Learned estimates of DFT results for known or invented materials

ML-HSE06 run on Ag₁₀Ge₄O₁₃ (P1̄), point defect V_Ge (remark: further charges may be stable) finished: (0/-) charge transition level above the VBM = 0.80 eV